Machine-learning estimates, not calculations

Task: estimate the ML-predicted r2SCAN+rVV10 result for a NiMnSb(111)/KYS2(0001) junction (remark: this method failed a lab check: work of separation).
Answer: work of interfacial separation 0.5 J/m²

Q: What does ML-predicted r2SCAN+rVV10 give for P63/mmc Os(10-11) on P-1 HfZrO4(001) [baddeleyite (001)] (remark: this method failed a lab check: work of separation)?
A: The work of interfacial separation is 2.1 J/m².

Task: estimate the ML-predicted r2SCAN+rVV10 result for a ZrRu(111)/Nd2O2Se(01-11) junction (remark: this method failed a lab check: work of separation).
Answer: work of interfacial separation 1.87 J/m²

Task: estimate the ML-predicted r2SCAN+rVV10 result for a Ni2B(110)/Sr4As2O(001) junction (remark: this method failed a lab check: work of separation).
Answer: work of interfacial separation 1.64 J/m²

Q: What does ML-predicted r2SCAN+rVV10 give for Pm-3m MgAu(100) on Fm-3m Li3Sb(100) (remark: this method failed a lab check: work of separation)?
A: The work of interfacial separation is 1.49 J/m².

Task: estimate the ML-predicted r2SCAN+rVV10 result for a ScSi(010)/Rh(100) junction.
Answer: work of interfacial separation 4.74 J/m²

Task: estimate the ML-predicted r2SCAN+rVV10 result for a TaRu(101)/MgSb2O6(001) junction (remark: this method failed a lab check: work of separation).
Answer: work of interfacial separation 5.06 J/m²

Task: estimate the ML-predicted r2SCAN+rVV10 result for a SmRh(100)/Cu3NbS4(100) junction (remark: this method failed a lab check: work of separation).
Answer: work of interfacial separation 2.23 J/m²

Task: estimate the ML-predicted r2SCAN+rVV10 result for a Ni3S2(01-12)/HfIr3(100) junction.
Answer: work of interfacial separation 3.6 J/m²

Task: estimate the ML-predicted r2SCAN+rVV10 result for the rutile-structured SiO2(100)–Ru(0001) interface (remark: this method failed a lab check: a work of adhesion's change between two substrates).
Answer: work of separation (WoS) 0.48 J/m²

Q: What does ML-predicted r2SCAN+rVV10 give for a Sb(0001)/LaPt2(110) junction?
A: The work of interfacial separation is 1.59 J/m².

Q: What does ML-predicted r2SCAN+rVV10 give for Pnma GeSe(001) on Fd-3m La2Zr2O7(110)?
A: The work of interfacial separation is 0.6 J/m².